Estimated by a model fitted to DFT

| Crystal | Functional | Remark | Ideal work of separation [J/m2] |
|---|---|---|---|
| I4/mmm OsAl2(001) on Pnma BaBr2(100) | ML-predicted r2SCAN+rVV10 | - | 0.46 |
| P6₃/mmc Ru₂B₃(101̄0) on P4₂/ncm AuI(001) | ML-predicted r2SCAN+rVV10 | this method failed a lab check: work of separation | 0.78 |
| Pnma CuSbS2(001) on Fm-3m SrO(100) | ML-predicted r2SCAN+rVV10 | - | 0.67 |
| Imma BaAg₂(011) on P6/mmm TiB₂(101̄2) | ML-predicted r2SCAN+rVV10 | - | 1.93 |
| Im3̄m Cr(100) on Pbcm CaNb₂O₄(010) | ML-predicted r2SCAN+rVV10 | this method failed a lab check: work of separation | 0.54 |
| P2₁/m ZrTe₃(001) on P3̄m1 TiS₂(0001) | ML-predicted r2SCAN+rVV10 | this method failed a lab check: work of separation | 0.3 |
| Fm3̄m NiSi₂(111) on I4/mmm Pa(110) | ML-predicted r2SCAN+rVV10 | - | 3.32 |
| Pm3̄m ScAl₃(110) on Cmc2₁ Ge₂ON₂(100) | ML-predicted r2SCAN+rVV10 | this method failed a lab check: work of separation | 3.26 |
| P6₃/mmc Cd(0001) on Ama2 Sr₂SnS₄(100) | ML-predicted r2SCAN+rVV10 | this method failed a lab check: work of separation | 0.49 |
| Immm CsS(011) on Cmc2₁ BaZnF₄(110) | ML-predicted r2SCAN+rVV10 | - | 0.52 |
| I4/mmm TaNi₂(112) on Fm3̄m Ag(111) | ML-predicted r2SCAN+rVV10 | - | 2.61 |
| Sn(100)/scheelite-type CaWO₄(001) interface | ML-predicted r2SCAN+rVV10 | this method failed a lab check: a work of adhesion's change between two substrates | 0.32 |